Estimates, from a fitted model

For each compound: ML-estimated band gap [eV]; ML-estimated thermal conductivity [W/(m K)]; ML-estimated Hill shear modulus [GPa]; ML-estimated Debye characteristic temperature [K]
Ge0.16TePb0.84 0.30 1.25 23 171
Sr0.03CrPb0.97O4 2.3 1.66 19 251
Cs2TiH8F5 4.6 1.06 7.2 207
GaCuBr4 (space group P-42c) 3.4 0.87 9 152
K1.8Rb0.2PtI6 1.4 0.59 5.9 113
Al2O5Zr 5.9 7.1 100 710
Ag6AsClS5 1.5 0.239 12 168
CdGa2Se1.94Te2.06 2.0 1.55 20 204
P2RbS6Sb 2.8 0.91 10 196
Mn0.18Zn0.82S 3.5 4.91 29 318
Ga3In4P7 1.9 14.7 41 348
Ga0.9Al0.1N 3.5 32.0 110 638
Dy1.42Rh0.58O3 2.2 3.23 69 394
Rb0.5K0.5VF6 3.6 1.14 9 215
Hg3K2Se4 1.9 0.427 11 137
CaFH 5.4 4.96 39 524
Al0.41Zn0.56In0.0285Ge0.0015N 3.2 11.6 90 616
Ca2GaNbO6 3.9 3.04 80 551
Lu0.41Pr0.59VO4 3.4 5.7 47 389
Cu1.86Li0.14SnS3 1.0 1.78 25 281
K3P8Pd3S26Sb3 1.9 1.04 11 204
TiCuGeSe4 0.58 1.02 25 237
Cu2Zn0.61Cd0.39SnS4 1.4 2.89 27 290
CdHC3S3N3 (space group P21/c) 3.6 1.79 6.7 188